Estimates from a network trained on simulations for possibly hypothetical materials (not simulated directly).

When orthorhombic BaO₄TlV (space group Pnma) is calculated with ML-r2SCAN (remark: without LO-TO splitting), the highest phonon wavenumber at q = 0 (without LO–TO splitting) is 876 1/cm.

We ran ML-r2SCAN+U on rhombohedral ordered Fr₂K₀.₅Li₀.₅FeF₆ (space group R-3m) (remark: without LO-TO splitting) and found that its highest phonon wavenumber at q = 0 (without LO–TO splitting) is 545 1/cm.

When trigonal MgO₆TeTi (space group P-31c) is calculated with ML-r2SCAN (remark: without LO-TO splitting), the highest phonon wavenumber at q = 0 (without LO–TO splitting) is 725 1/cm.

We ran ML-r2SCAN+rVV10 on orthorhombic Cu₂F₅K₃ (space group Pnma) (remark: without LO-TO splitting) and found that its highest phonon wavenumber at q = 0 (without LO–TO splitting) is 477 1/cm.

We ran ML-r2SCAN on hexagonal Ca₃GaNa₃P₄ (space group P6₃mc) (remark: without LO-TO splitting) and found that its highest phonon wavenumber at q = 0 (without LO–TO splitting) is 338 1/cm.

When orthorhombic AlInO₂Te₂Zn (space group Pnma) is calculated with ML-r2SCAN+rVV10 (remark: without LO-TO splitting), the highest phonon wavenumber at q = 0 (without LO–TO splitting) is 781 1/cm.

When triclinic CaP₃ (calcium triphosphide) (space group P-1) is calculated with ML-r2SCAN (remark: without LO-TO splitting), the highest phonon wavenumber at q = 0 (without LO–TO splitting) is 470 1/cm.

When monoclinic O₂₄Sc₅Sm₁₁ (space group C2) is calculated with ML-r2SCAN (remark: without LO-TO splitting), the highest phonon wavenumber at q = 0 (without LO–TO splitting) is 630 1/cm.

We ran ML-r2SCAN+rVV10 on orthorhombic CaPbS₂ (space group Pmn2₁) (remark: without LO-TO splitting) and found that its highest phonon wavenumber at q = 0 (without LO–TO splitting) is 266 1/cm.

We ran ML-r2SCAN on monoclinic BaCd₃S₄ (space group P2/c) (remark: without LO-TO splitting) and found that its highest phonon wavenumber at q = 0 (without LO–TO splitting) is 307 1/cm.

We ran ML-r2SCAN+rVV10 on monoclinic CsP₂S₆Sb (space group C2) (remark: without LO-TO splitting) and found that its highest phonon wavenumber at q = 0 (without LO–TO splitting) is 612 1/cm.

When cubic CrO₆Ra₂Ru (space group Fm-3m) is calculated with ML-r2SCAN (remark: without LO-TO splitting), the highest phonon wavenumber at q = 0 (without LO–TO splitting) is 679 1/cm.

When orthorhombic CuSn₂Y (space group Immm) is calculated with ML-r2SCAN (remark: without LO-TO splitting), the highest phonon wavenumber at q = 0 (without LO–TO splitting) is 205 1/cm.

When Sr4CaMg3O16 (space group P-1) is calculated with ML-r2SCAN (remark: without LO-TO splitting), the highest phonon wavenumber at q = 0 (without LO–TO splitting) is 966 1/cm.

When hexagonal CdSZr (space group P-62m) is calculated with ML-r2SCAN (remark: without LO-TO splitting), the highest phonon wavenumber at q = 0 (without LO–TO splitting) is 328 1/cm.

We ran ML-r2SCAN+U on monoclinic NbO₃₇Te₇V₇ (space group C2/m) (remark: without LO-TO splitting) and found that its highest phonon wavenumber at q = 0 (without LO–TO splitting) is 957 1/cm.